Estimates, from a fitted model

# ML-estimated band-gap energy [eV]; ML-estimated thermal conductivity κ [W/m·K]; ML-estimated volume modulus [GPa]; ML-estimated point of fusion [K]; ML-estimated formation enthalpy [eV/atom]
RbMnFeBi4O9 1.9, 1.2, 64, 1236, -1.50
Sn0.9H4Pb0.1 5.4, 3.0, 6.7, 198, 0.27
Sc2Se5Sn 1.0, 1.6, 48.2, 1420, -1.33
orthorhombic RbLiZrSe3 (space group Cmcm) 1.6, 0.9, 28.8, 1268, -1.54
SrBi2O4 3.1, 1.8, 26.5, 1174, -1.82
C0.2B0.8N 5.6, 42, 111, 1253, -0.92
Sr4TeO7 4.0, 1.9, 110, 2294, -2.73
Sm2InNbO7 3.8, 1.1, 156, 2066, -3.16